All results below come from a machine-learned surrogate that estimates what the named method would give; none is a calculation or measurement. Some random noise has been added.

If ML-estimated HSE06 is used for α-quartz SiO2 containing an extra B atom between lattice sites and the C interstitial as nearest neighbours (remark: all defects neutral), the resulting defect-defect binding energy is 3.37 eV.
Using ML-estimated HSE06, we find that the pairwise binding energy for C occupying one Ga site directly beside the Bi_Ga substitutional defect in zinc-blende GaP (remark: all defects neutral) is 0.9 eV.
Using ML-estimated HSE06, we find that the defect-pair binding energy for a defect pair in BeO with the Y-on-Be substitution next to a single Mg atom replacing Be (remark: all defects neutral) is 0.6 eV.
The ML-estimated HSE06 pair binding energy for BeO (P63mc) containing a single H interstitial and one N atom in place of a host O atom as nearest neighbours (remark: all defects neutral) is 5.7 eV.
Checked the ML-estimated HSE06 pair stabilization energy (energy saved by combining two neutral defects into a neutral complex) for the P-on-As substitution as a nearest neighbour of interstitial Mn in zinc-blende BAs and got 0.4 eV.
For a system consisting of the C_La substitutional defect as a nearest neighbour of the Co_i defect in rhombohedral LaAlO3, the ML-estimated HSE06 pair binding energy (neutral charge states, negative if unbound) is 3.6 eV.
The defect binding energy (pair and separate parts all uncharged, positive means bound) obtained with ML-estimated HSE06 for monolayer MoSe2 containing an extra Zr atom on the monolayer and an extra Sc atom on the monolayer as nearest neighbours is 2.8 eV.
Property: pair binding energy; system: a defect pair in bixbyite Y2O3 with a vacancy on the Y sublattice next to Mg at a site normally held by Y (remark: all defects neutral); ML-estimated HSE06 value: -1.19 eV.
Property: neutral complex binding energy; system: a defect pair in GaP (F-43m) with vanadium at an interstitial site next to one Ni atom in place of a host Ga atom; ML-estimated HSE06 value: about 1.7 eV.
The ML-estimated HSE06 data give the binding energy (cost of moving the two defects far apart, all species neutral) for the 1NN complex of an extra Hf atom on the monolayer with an adsorbed Ta atom in monolayer MoS2 as 2.25 eV.
Based on ML-estimated HSE06, the neutral-pair binding energy (positive when the pair is more stable than its separate neutral parts) for one C atom in place of a host N atom with Mn substituting for Al as its nearest neighbour in wurtzite AlN is estimated at 2.4 eV.
Note on a complex of substitutional Ta on the B site and vanadium substituting for B at nearest-neighbour separation in zinc-blende BAs (remark: all defects neutral): pairwise binding energy with ML-estimated HSE06 is 1.60 eV.
The ML-estimated HSE06 value of the binding energy (drop in energy from two distant neutral defects to one neutral pair) for substitutional H on the N site in the first coordination shell of the Pt-on-B substitution in bulk hexagonal BN is 7.2 eV.
We report the ML-estimated HSE06 defect binding energy (pair and separate parts all uncharged, positive means bound) for Mg at a site normally held by N adjacent to one Nb atom in an interstitial position in Si2N2O as 4.3 eV.
According to ML-estimated HSE06, the defect-pair binding energy for the 1NN complex of one Au atom in an interstitial position with a single Ti interstitial in MgO (remark: all defects neutral) equals 5.60 eV.
Density functional theory with ML-estimated HSE06 puts the defect binding energy (pair and separate parts all uncharged, positive means bound) for the Ge-on-Al substitution and Sc occupying one Al site on neighbouring sites in AlAs (F-43m) at 0.3 eV.
